Approximate values: calculated results with some random noise added.

Within approximate r²SCAN+rVV10 with HSE06 band edges, the conduction offset (film less substrate) for Fm-3m HfO2(111) on P4/nmm BaHCl(001) comes to -0.62 eV.
For reference, the approximate r²SCAN lowest energy found relative to the nearest pair (charge -3, 4.27 Å apart) for a N–Ca defect pair (N<sub>O</sub>–Ca<sub>Zr</sub>) in monoclinic zirconium(IV) oxide (P2<sub>1</sub>/c, no. 14) is about -0.33 eV.
Turning to sulfur replacing silicon at site 3 (surrounded by 3 Ti and 3 Si) in atomic plane 2 of sample 11 of an amorphous Ti<sub>0.50</sub>Si<sub>0.50</sub> contact on silicon, the approximate r²SCAN (Ansatz, on VASP's structure, force limit: 0.01) shift of the electron barrier amounts to -0.04 eV.
For reference, the approximate r²SCAN (VASP, on a learned potential's structure, cutoff ev: 450, mesh ang: 32) segregation energy per defect for a Σ5(310) grain boundary in Cu with C in hole 1 is about -0.5 eV.
In approximate HSE06 + SOC, the segregation energy from the bulk associated with antimony replacing silicon at site 2 (surrounded by 1 Ti and 4 Si) in atomic plane 2 of sample 26 of an amorphous Ti<sub>0.50</sub>Si<sub>0.50</sub> contact on silicon is about -0.61 eV.
